Machine-learning estimates, not calculations

surrogate r²SCAN+rVV10 run on P-6m2 MoP(10-11) on P63/mcm Y5Si3(10-10) finished: ideal work of separation (W_sep) = 3.5 J/m²
surrogate r²SCAN+rVV10 run on RuAl (100) grown on ZnSnAs2 (100) (remark: this method failed a lab check: work of separation) finished: ideal work of separation (W_sep) = 4.1 J/m²
surrogate r²SCAN+rVV10 run on HfW2 (100) grown on SrTiO3 (110) (remark: this method failed a lab check: work of separation) finished: ideal work of separation (W_sep) = 2.3 J/m²
surrogate r²SCAN+rVV10 run on Ag (100) grown on CuInO2 (01-12) (remark: this method failed a lab check: work of separation) finished: ideal work of separation (W_sep) = 1.2 J/m²
surrogate r²SCAN+rVV10 run on CuSe2 (010) grown on RuSb2 (110) (remark: this method failed a lab check: work of separation) finished: ideal work of separation (W_sep) = 1 J/m²
surrogate r²SCAN+rVV10 run on I41md NbP(103) on Cmcm TaB(010) finished: ideal work of separation (W_sep) = 4.9 J/m²
surrogate r²SCAN+rVV10 run on InTe (111) grown on GeSe (100) (remark: this method failed a lab check: work of separation) finished: ideal work of separation (W_sep) = 0.4 J/m²
surrogate r²SCAN+rVV10 run on Ti6O (10-10) grown on GaBO3 (10-11) (remark: this method failed a lab check: work of separation) finished: ideal work of separation (W_sep) = 3 J/m²